{"compound": "tetragonal TaO2 (100)/cubic BaO (100) interface, fit 2", "method": "ML-r²SCAN+rVV10 with HSE06 band edges", "remark": "this method failed a lab check", "electron barrier [eV]": 2.5}
{"compound": "Sr2Rh2Cu", "space_group": "R-3m", "method": "ML-r²SCAN+rVV10", "plasma frequency [eV]": 3.1}
{"compound": "Ag2HgGeTe2S2", "space_group": "C2, no. 5", "system": "bromine-for-tellurium substitution, at the allowed chemical potentials that minimize its formation energy", "method": "ML-r²SCAN+rVV10 with HSE06 band edges", "remark": "further charges may be stable", "formation energy with Fermi level in mid gap [eV]": 0.5}
{"compound": "ZrVSi on top of BeTe (110)", "method": "ML-r²SCAN with HSE06 band edges", "remark": "this method failed a lab check", "electron barrier [eV]": 1.5}
{"compound": "Mg2Mn(CN2)3", "space_group": "P-3m1, no. 164", "method": "ML-DFT (r2SCAN)", "hole mass [m_e]": 2.6}
{"compound": "InGa3N4", "space_group": "P3m1, no. 156", "system": "indium vacancy", "method": "ML-r²SCAN with HSE06 band edges", "remark": "further charges may be stable", "transition level above valence band (+1/0) [eV]": 1.1}
{"compound": "Sc2Ir4AuAl", "space_group": "P4/mmm", "method": "ML-DFT (r2SCAN)", "shear modulus [GPa]": 88}
{"compound": "HgZnTe2", "space_group": "I4/mmm, no. 139", "system": "neutral tellurium vacancy, Te-rich growth conditions", "method": "ML-r²SCAN+rVV10", "formation energy [eV]": 1.3}
{"compound": "Cd3MgTe4", "space_group": "R3c", "method": "ML-DFT (r2SCAN)", "electronic permittivity by r2SCAN": 6.7}
{"compound": "melt-quenched amorphous Ge48Te15Se37", "method": "ML-r²SCAN+D3", "remark": "a learned potential made the glass", "formation energy [eV/atom]": -0.1}
{"compound": "tetragonal HgI2 (001)/tetragonal InGaSb2 (100) [zincblende (110)]", "method": "ML-r²SCAN+rVV10", "remark": "this method failed a lab check", "work of separation [J/m²]": 0.2}
{"compound": "RbSnBi", "space_group": "Pnma, no. 62", "system": "neutral rubidium vacancy, Rb-rich growth conditions", "method": "ML-DFT (r2SCAN)", "formation energy [eV]": 2.2}
{"compound": "LaAl0.25In0.75O3/K0.5Na0.5SbO3 on K0.5Ag0.5NbO3(001)", "method": "an ML model of a dielectric-dependent hybrid + SOC", "remark": "this method failed a lab check", "hole barrier from the first layer into the second [eV]": 0.7}
{"compound": "Nd2ScGa2", "space_group": "P4/mbm, no. 127", "system": "(111) surface plane", "method": "ML-DFT (r2SCAN)", "surface energy [J/m²]": 1.2}
{"compound": "CoBa2Rh16", "space_group": "R3m", "method": "ML-r²SCAN+rVV10", "predicted band gap [eV]": 0.0}
{"compound": "Bi", "space_group": "R-3m, no. 166", "system": "lanthanum dissolved at low concentration", "method": "ML-r²SCAN+rVV10", "heat of solution from its element [eV]": -1.3}
{"compound": "HfSnSi2O7", "space_group": "C2", "system": "interstitial H, in the growth that favours it most", "method": "ML-r²SCAN with HSE06 band edges", "remark": "further charges may be stable", "formation energy with Fermi level in mid gap [eV]": 1.4}
{"compound": "C9H14O6", "space_group": "P21, no. 4", "system": "(102) surface plane, from the bulk band edges", "method": "ML-DFT (r2SCAN)", "ionization potential [eV]": 6.4}
{"compound": "AgPt2Mg", "space_group": "P63/mmc, no. 194", "method": "ML-DFT (r2SCAN)", "remark": "without LO-TO splitting", "highest zone-center phonon frequency [cm⁻¹]": 263}
{"compound": "BiS2", "space_group": "C2/m, no. 12", "system": "thorium-for-bismuth substitution", "method": "an ML model of the study of a defect (r²SCAN+rVV10, against HSE06's band edges, with one trapped carrier's self-interaction removed)", "remark": "further charges may be stable", "defect's formation energy in mid-gap, under the growth that favours it [eV]": 0.8}
{"compound": "La2MgSnO6", "space_group": "R-3, no. 148", "method": "ML-hybrid DFT (HSE06)", "remark": "without LO-TO splitting", "highest zone-center phonon frequency [cm⁻¹]": 690}
{"compound": "Zn4CO", "space_group": "Pm, no. 6", "method": "ML-DFT (r2SCAN)", "shear modulus [GPa]": 43}
{"compound": "Ge3Mn4Si3O12S", "space_group": "P-43n", "method": "ML-hybrid DFT (HSE06)", "electronic permittivity": 3.1}
{"compound": "SrNbV2O8", "space_group": "C2/m, no. 12", "method": "ML-r²SCAN+U", "plasma frequency [eV]": 1.2}